crystal & theory & unrelaxed work of separation W$_{sep}$ [J/m²] \\
\hline
single-layer ZrS$_2$/Sn(101) interface & ML-r2SCAN+rVV10 & 0.47 \\
single-layer Bi$_2$Te$_3$/ZrN(100) interface & ML-r2SCAN+rVV10 & 1.15 \\
single-layer MoS$_2$/Co(0001) interface & ML-r2SCAN+rVV10 & 1.32 \\
single-layer SnSe$_2$/Rh(111) interface & ML-r2SCAN+rVV10 & 3.25 \\
single-layer WSe$_2$/RhTe$_2$ interface & ML-r2SCAN+rVV10 & 0.32 \\
single-layer HfSe$_2$/VTe$_2$ interface & ML-r2SCAN+rVV10 & 0.27 \\
single-layer HfS$_2$/Ru(0001) interface & ML-r2SCAN+rVV10 & 1.62 \\
single-layer SnS$_2$/Cu$_3$Au(111) interface & ML-r2SCAN+rVV10 & 1.33 \\
monolayer Bi2Se3 on Ag(100) & ML-r2SCAN+rVV10 & 0.83 \\
single-layer WSi$_2$N$_4$/Td-WTe$_2$ interface & ML-r2SCAN+rVV10 & 0.27 \\
single-layer SnS$_2$/MoSi$_2$(110) interface & ML-r2SCAN+rVV10 & 2.64 \\
single-layer SnSe$_2$/HfTe$_2$ interface & ML-r2SCAN+rVV10 & 0.22 \\
monolayer WSSe (Se side down) on Cu3Au(111) & ML-r2SCAN+rVV10 & 0.65 \\
single-layer WSSe (Se side down)/NiTe$_2$ interface & ML-r2SCAN+rVV10 & 0.30 \\
single-layer Bi$_2$Te$_3$/Co(10$\bar{1}$0) interface & ML-r2SCAN+rVV10 & 2.18 \\
monolayer HfS2 on TiTe2 & ML-r2SCAN+rVV10 & 0.25 \\
monolayer MoSi2N4 on Zn(10-10) & ML-r2SCAN+rVV10 & 0.34 \\
single-layer ZrSe$_2$/CoSi$_2$(110) interface & ML-r2SCAN+rVV10 & 0.76 \\
single-layer WSi$_2$N$_4$/TiTe$_2$ interface & ML-r2SCAN+rVV10 & 0.28 \\
single-layer GeS/ZrC(100) interface & ML-r2SCAN+rVV10 & 1.03 \\
single-layer BiOI/Pt(100) interface & ML-r2SCAN+rVV10 & 0.97 \\
single-layer MoSe$_2$/VTe$_2$ interface & ML-r2SCAN+rVV10 & 0.30 \\
single-layer InSe/Sb(01$\bar{1}$2) interface & ML-r2SCAN+rVV10 & 0.30 \\
single-layer GaS/NbN(100) interface & ML-r2SCAN+rVV10 & 1.12 \\